Q: What does ML-r2SCAN give for Ca2ZrTiSn2O10 in P-1, #2 (at a temperature of 300 K)?
A: The lattice thermal diffusivity is 1.03 mm²/s.

Q: What does ML-r2SCAN give for Co2CdSnSe2Te2 in C2, #5 (at a temperature of 300 K)?
A: The lattice thermal diffusivity is 1.69 mm²/s.

Q: What does ML-r2SCAN give for ZnY4Ge3O13 in P2_1/m, #11 (at a temperature of 300 K)?
A: The lattice thermal diffusivity is 1.11 mm²/s.

Task: estimate the ML-r2SCAN result for BaPt(PO4)2 in C2/m (at 300 K).
Answer: lattice thermal diffusivity 1.11 mm²/s

Q: What does ML-r2SCAN give for Si4ON4H2 in Cmc2_1, #36 (at a temperature of 300 K)?
A: The lattice thermal diffusivity is 20.1 mm²/s.

Q: What does ML-r2SCAN give for the beryllium nickel oxide BeNi4O5 in I-4m2, #119 (at a temperature of 300 K)?
A: The lattice thermal diffusivity is 16.8 mm²/s.

Q: What does ML-r²SCAN+rVV10 give for the strontium calcium scandium phosphide Sr4Ca8ScP9 in Pca2_1, #29 (at a temperature of 300 K)?
A: The lattice thermal diffusivity is 1.15 mm²/s.

Task: estimate the ML-r2SCAN result for Cu2Ca2SiSb6 in Cc, #9 (at a temperature of 300 K).
Answer: lattice thermal diffusivity 0.59 mm²/s

Q: What does ML-r²SCAN+U give for NaAlPO4 in Pnma, #62 (at a temperature of 300 K)?
A: The lattice thermal diffusivity is 2.84 mm²/s.

Q: What does ML-r²SCAN+U give for BaCoTeO5 in C2/c, #15 (at a temperature of 300 K)?
A: The lattice thermal diffusivity is 2.02 mm²/s.

Task: estimate the ML-r²SCAN+U result for YMnGeO5 in P-1 (at 300 K).
Answer: lattice thermal diffusivity 1.42 mm²/s

Q: What does ML-r²SCAN+U give for MgZnW3O8 in Cm (at 300 K)?
A: The lattice thermal diffusivity is 3.42 mm²/s.